Approximate values from a learned model.

- Mg3SiO (Pnma), Mg migration by the interstitial mechanism, charge: 2, path: the easiest: ML-r2SCAN+rVV10 on a learned potential's paths migration barrier 0.1 eV
- C₁₀H₈O₅ (P1̄, No. 2), migration of the C interstitial, ion charge: 2, path: the easiest: ML-r2SCAN on a learned potential's paths migration barrier 0.8 eV
- Ba₃SrAg₂ (C2/m, No. 12), migration of the Ba interstitial, path: the easiest: ML-r2SCAN on a learned potential's paths migration barrier 0.3 eV
- MnRuGe₄ (I4/mcm, No. 140), migration of the Ge interstitial, path: the easiest: ML-r2SCAN on a learned potential's paths migration barrier 0.2 eV
- KMnAs (P4/nmm, No. 129), Mn vacancy diffusion, path: the easiest: ML-r2SCAN+rVV10 on a learned potential's paths migration barrier 1.1 eV
- Co₆GeSi (P6̄m2, No. 187), migration of the Si interstitial, path: the easiest: ML-r2SCAN on a learned potential's paths migration barrier 1.0 eV
- Ba₃O₄ (P2₁/c, No. 14), O vacancy diffusion, ion charge: -2, path: the easiest: ML-HSE06 on a learned potential's paths migration barrier 0.8 eV
- BaZrO₃ (barium zirconium oxide) (Pnma, No. 62), Ba vacancy diffusion, ion charge: 2, path: the easiest: ML-HSE06 on a learned potential's paths migration barrier 3.5 eV
- SrLiNpCuF₈ (C2, No. 5), migration of the F interstitial, ion charge: -1, path: the easiest: ML-r2SCAN on a learned potential's paths migration barrier 0.2 eV
- CaAg2O4 (I41/a), O migration by the vacancy mechanism, charge: 2, path: the easiest: ML-r2SCAN+U on a learned potential's paths migration barrier 1.4 eV
- Sc2O3 (R-3c), O migration by the vacancy mechanism, charge: -2, path: the easiest: ML-r2SCAN+U on a learned potential's paths migration barrier 1.1 eV
- Sr3V2O6 (P-1), V migration by the vacancy mechanism, charge: 2, path: the easiest: ML-r2SCAN on a learned potential's paths migration barrier 2.1 eV
- Cu3Ni9Sn4 (Pmmn), Cu migration by the interstitial mechanism, path: the easiest: ML-r2SCAN on a learned potential's paths migration barrier 0.4 eV
- Ba₂Mg₂SSe₂F₂ (I4/mmm, No. 139), F vacancy diffusion, ion charge: -1, path: the easiest: ML-r2SCAN on a learned potential's paths migration barrier 1.0 eV
- Fe₉Ni₈Te₄ (P4/m, No. 83), Fe vacancy diffusion, path: the easiest: ML-r2SCAN on a learned potential's paths migration barrier 1.1 eV
- NaB12CP (Ima2), C migration by the interstitial mechanism, path: the easiest: ML-r2SCAN on a learned potential's paths migration barrier 1.1 eV
- CoO(OH) (cobalt(III) oxide hydroxide) (Pnma, No. 62), Co vacancy diffusion, ion charge: 2, path: the easiest: ML-r2SCAN on a learned potential's paths migration barrier 2.0 eV
- Na₂S (sodium monosulfide) (Fm3̄m, No. 225), Na vacancy diffusion, ion charge: 1, path: the easiest: ML-r2SCAN on a learned potential's paths migration barrier 0.4 eV
- LaN (lanthanum mononitride) (R3̄m, No. 166), migration of the La interstitial, ion charge: 3, path: the easiest: ML-HSE06 on a learned potential's paths migration barrier 0.8 eV
- Hg₂SnS₄ (Cmce, No. 64), Hg vacancy diffusion, ion charge: 2, path: the easiest: ML-r2SCAN on a learned potential's paths migration barrier 0.8 eV
- wurtzite-derived Zn₃WN₄, Zn vacancy diffusion, ion charge: 2, path: the easiest: ML-HSE06 on a learned potential's paths migration barrier 1.2 eV
- Y3CdO (Pm-3m), O migration by the vacancy mechanism, path: the easiest: ML-r2SCAN on a learned potential's paths migration barrier 3.1 eV
- Ca₆O (P3̄1c, No. 163), O vacancy diffusion, path: the easiest: ML-r2SCAN on a learned potential's paths migration barrier 2.1 eV
- MgAu₈Al₂ (C2/m, No. 12), migration of the Au interstitial, path: the easiest: ML-r2SCAN on a learned potential's paths migration barrier 0.1 eV
- ScSi (scandium monosilicide) (Pnma, No. 62), migration of the Sc interstitial, path: the easiest: ML-r2SCAN on a learned potential's paths migration barrier 0.6 eV
- YZn (Cmcm, No. 63), Zn vacancy diffusion, path: the easiest: ML-r2SCAN on a learned potential's paths migration barrier 0.6 eV
- Mg₆MoWN₈ (Pmn2₁, No. 31), Mg vacancy diffusion, ion charge: 2, path: the easiest: ML-r2SCAN on a learned potential's paths migration barrier 1.4 eV
- Cu9Ag3Rh4Se16 (R-3m), Ag migration by the interstitial mechanism, path: the easiest: ML-r2SCAN on a learned potential's paths migration barrier 0.2 eV
- BaGeSi₃O₉ (P6̄c2, No. 188), Si vacancy diffusion, ion charge: 1, path: the easiest: ML-r2SCAN+rVV10 on a learned potential's paths migration barrier 2.0 eV
- CdZn3S4 (Pmc21), Zn migration by the vacancy mechanism, charge: 2, path: the easiest: ML-r2SCAN+rVV10 on a learned potential's paths migration barrier 1.2 eV
- Y₂Te₂O₇ (Fd3̄m, No. 227), migration of the O interstitial, path: the easiest: ML-r2SCAN+U on a learned potential's paths migration barrier 1.3 eV
- ScPt₅Si (P4/mmm, No. 123), migration of the Pt interstitial, path: the easiest: ML-r2SCAN on a learned potential's paths migration barrier 1.0 eV